crystal, space group, system, theory, frequency below which heat is carried (90%) [cm-1]
LiZn2InSe4, Cm, at 300 K, ML-r2SCAN+rVV10, 80
monoclinic TcPSe, P2_1/c, 300 K, ML-r²SCAN, 178
orthorhombic SrNi2O3(O2), Pmmn, 300 K, ML-r2SCAN+U, 234
orthorhombic Zn2SiO4, Imma, 300 K, ML-r²SCAN, 202
orthorhombic RbPo, Pbam, 300 K, ML-r2SCAN+rVV10, 57.2
Ag2InAlSe4, P-1, at 300 K, ML-r2SCAN+rVV10, 101
monoclinic Li2SnO3, C2/c, 300 K, ML-r²SCAN, 276
monoclinic Zn3Se2O, Cc, 300 K, ML-r²SCAN, 90
Ca5P13, C2/m, at 300 K, ML-r²SCAN, 155
monoclinic CaZrV2Cr2Se8, C2, 300 K, ML-r²SCAN, 111
orthorhombic ordered Mg0.5Zn0.5Se, Pmc2_1, 300 K, ML-r²SCAN, 99
monoclinic La3Ge2Te2O11F3, C2/c, 300 K, ML-r²SCAN, 183